Estimated by a model fitted to DFT

Q: What does ML-r2SCAN+rVV10 give for the Pm3̄n Mo₃Ga(110)/Fm3̄m holmium nitride (100) interface (remark: this method failed a lab check: work of separation)?
A: The work of separation is 2.71 J/m².

Task: estimate the ML-r2SCAN+rVV10 result for the P4/mmm SrNb₄O₆(001)/P4/mcc niobium tetratelluride (100) interface.
Answer: work of separation 1.18 J/m²

Task: estimate the ML-r2SCAN+rVV10 result for the Pm3̄m PdCu₃(111)/F4̄3m indium antimonide (110) interface (remark: this method failed a lab check: work of separation).
Answer: work of separation 1.65 J/m²

Q: What does ML-r2SCAN+rVV10 give for yttrium(0001)/lithium gallate (010) (remark: this method failed a lab check: a work of adhesion's change between two substrates)?
A: The work of separation is 2.7 J/m².

Q: What does ML-r2SCAN+rVV10 give for Fm-3m NbC(100) on P213 RhSi(100)?
A: The work of separation is 2.87 J/m².

Q: What does ML-r2SCAN+rVV10 give for the Fd3̄m ScNi₂(111)/Pm3̄m MgAg(111) interface?
A: The work of separation is 3.26 J/m².

Task: estimate the ML-r2SCAN+rVV10 result for the R3̄m RbLaO₂(101̄4)/P4₂/nmc zirconia(100) interface.
Answer: work of separation 1.56 J/m²

Q: What does ML-r2SCAN+rVV10 give for the P2₁3 PdGa(111)/Pm3̄m Ti₃InN(111) interface?
A: The work of separation is 3.33 J/m².

Q: What does ML-r2SCAN+rVV10 give for the Pm3̄m NbIr₃(100)/P6/mmm vanadium diboride (101̄1) interface?
A: The work of separation is 4.77 J/m².

Task: estimate the ML-r2SCAN+rVV10 result for P4/mmm CoPt(100) on Fd-3m LaRh2(100).
Answer: work of separation 3.73 J/m²

Task: estimate the ML-r2SCAN+rVV10 result for the Pm3̄m iron rhodium (110)/P4₂/mnm dititanium nitride (110) interface.
Answer: work of separation 3.8 J/m²

Task: estimate the ML-r2SCAN+rVV10 result for calcium(111)/Nb-terminated Nb₂AlC(0001) (remark: this method has passed no lab check, and failed one on pairs that react).
Answer: work of separation 2.31 J/m²

Task: estimate the ML-r2SCAN+rVV10 result for the Fd3̄m YNi₂(111)/Pm3̄m yttrium hexaboride (111) interface.
Answer: work of separation 2.61 J/m²

Q: What does ML-r2SCAN+rVV10 give for the Pnma dicobalt silicide (001)/Fm3̄m platinum(111) interface?
A: The work of separation is 4.41 J/m².

Task: estimate the ML-r2SCAN+rVV10 result for scandium(0001)/Pd-terminated PdCoO₂(0001) (remark: this method has passed no lab check, and failed one on pairs that react).
Answer: work of separation 5.83 J/m²

Q: What does ML-r2SCAN+rVV10 give for Cmc21 BaMgF4(010) on I4/mmm Ba2ZnN2(001)?
A: The work of separation is 0.65 J/m².

Task: estimate the ML-r2SCAN+rVV10 result for the Fm3̄m palladium(110)/Pm3̄m TiIr₃(100) interface.
Answer: work of separation 4.67 J/m²

Q: What does ML-r2SCAN+rVV10 give for the Fd3̄m LiZn(100)/Pnma barium chloride (100) interface (remark: this method failed a lab check: work of separation)?
A: The work of separation is 0.46 J/m².

Task: estimate the ML-r2SCAN+rVV10 result for gallium(010)/magnesium tungstate (1̄11) (remark: this method failed a lab check: a work of adhesion's change between two substrates).
Answer: work of separation 0.67 J/m²

Task: estimate the ML-r2SCAN+rVV10 result for the Fm3̄m copper(110)/F4̄3m silicon carbide (110) interface (remark: this method failed a lab check: work of separation).
Answer: work of separation 2.87 J/m²

Q: What does ML-r2SCAN+rVV10 give for P-6m2 TaN(11-20) on I-4 Ti3Ge(101)?
A: The work of separation is 4.2 J/m².

Q: What does ML-r2SCAN+rVV10 give for the P6/mmm zirconium diboride (101̄1)/I4₁/amd NbBO₄(110) interface (remark: this method failed a lab check: work of separation)?
A: The work of separation is 1.76 J/m².

Task: estimate the ML-r2SCAN+rVV10 result for the Fm3̄m yttrium antimonide (100)/Fm3̄m palladium(100) interface.
Answer: work of separation 2.89 J/m²

Task: estimate the ML-r2SCAN+rVV10 result for the Imm2 Cu₂SnTe₃(101)/Fm3̄m rhodium(110) interface.
Answer: work of separation 3.02 J/m²

Q: What does ML-r2SCAN+rVV10 give for the Fm3̄m lanthanum bismuthide (100)/Pnma ZrPtGe(001) interface?
A: The work of separation is 1.78 J/m².

Q: What does ML-r2SCAN+rVV10 give for the R3̄m strontium cyanamide (011̄2)/Pnnm ruthenium diarsenide (010) interface?
A: The work of separation is 0.68 J/m².

Task: estimate the ML-r2SCAN+rVV10 result for the C2/m tantalum diantimonide (001)/C2/c lutetium niobate (010) interface (remark: this method failed a lab check: work of separation).
Answer: work of separation 1.11 J/m²

Task: estimate the ML-r2SCAN+rVV10 result for the P6/mmm iron monostannide (202̄1)/I4/mcm diiron boride (001) interface.
Answer: work of separation 3.25 J/m²

Q: What does ML-r2SCAN+rVV10 give for the Fm3̄m mercuric fluoride (111)/P6₃mc cadmium selenide (112̄0) interface?
A: The work of separation is 0.84 J/m².

Task: estimate the ML-r2SCAN+rVV10 result for P-3m1 HfTe2(0001) on I-42d CuGaSe2(101) (remark: this method failed a lab check: work of separation).
Answer: work of separation 0.23 J/m²

Q: What does ML-r2SCAN+rVV10 give for the P6₃/mmc AuSn(101̄0)/P6₃/mmc InGaO₃(0001) interface (remark: this method failed a lab check: work of separation)?
A: The work of separation is 1.27 J/m².

Task: estimate the ML-r2SCAN+rVV10 result for P-3m1 CaMg2Sb2(0001) on I4/mmm Sr3Ti2O7(001).
Answer: work of separation 1.2 J/m²